Machine-learning estimates, not calculations

formula & symmetry & system & functional & result \\
\hline
diamond-cubic Ge & Fd-3m & silicon substituting for germanium paired with an extra, interstitial manganese atom & estimated HSE06 & binding energy for all-neutral constituents 0.13 eV \\
anatase TiO2 & - & complex of Ca substituting for Ti and Mg substituting for Ti & ML-HSE06 & binding energy (positive if they attract) (Ca_Ti(0) + Mg_Ti(-2) → Ca_Ti–Mg_Ti(-2)) 0.44 eV \\
wurtzite AlN & P63mc & Ge substituting for Al paired with Sr on the Al sublattice at nearest-neighbour distance & ML-estimated HSE06 & binding energy (positive if they attract) (Fermi level at the valence band's top) -0.27 eV \\
HfO2 & Pca21 & nearest-neighbour configuration of C on the Hf sublattice and the Br_O substitutional defect & ML-HSE06 & pair binding energy at total charge -3 2.84 eV \\
crystalline InGaZnO4, with Ga and Zn ordered in rows & - & Sb at a site normally held by Ga next to Sn on the In sublattice & estimated HSE06 & E_B (neutral) -0.61 eV \\
silicon & - & S replacing a Si atom paired with a Na_i interstitial & ML-HSE06 & binding energy with pair and constituents neutral 0.78 eV \\
monoclinic ZrO2 & P21/c & extra, interstitial Be atom beside a C atom occupying an O site & ML-predicted HSE06 & binding energy (positive if they attract) (C_O(-2) + Be_i(+2) → C_O–Be_i(0)) 2.2 eV \\
fluorite CeO2 & - & Be on Ce's site next to interstitial Co & ML-HSE06 & binding energy (positive if they attract) (Be_Ce(-2) + Co_i(+2) → Be_Ce–Co_i(0)) 1.99 eV \\
wurtzite GaN & P63mc & In occupying one Ga site next to one K atom in place of a host Ga atom & surrogate HSE06 & binding energy of the -1 complex 0.03 eV \\
rhombohedral perovskite LaAlO3 & - & complex of a vanadium interstitial defect and a Ga-on-La substitution & ML-hybrid DFT (HSE06) & binding energy of the complex (isolated defects minus complex) for neutral defects 1.81 eV \\
zinc-blende GaAs & F-43m & Al substituting for Ga paired with a Ni interstitial & ML-predicted HSE06 & neutral binding energy 0.11 eV \\
θ-Al2O3 & C2/m & Te on O's site next to interstitial Li & estimated HSE06 & binding energy (positive if they attract) (Fermi level at the valence band's top) -1.07 eV \\